Values estimated by a neural network for possibly hypothetical materials.

| formula | space group | case | functional | result |
|---|---|---|---|---|
| Co4GeSi | Pna21 | - | ML-r²SCAN | predicted band gap E_g 0.0 eV |
| V2S3 | R-3c | (01-12) surface | ML-RPBE | E_ads of OH (RPBE) 0.1 eV |